Rough figures, taken from calculations and perturbed at random

When one La atom in place of a host Hf atom immediately neighbouring the Si_Hf substitutional defect in polar orthorhombic HfO2 is calculated with approximate HSE06, the binding energy (positive if they attract) (between neutral defects) is 1.32 eV.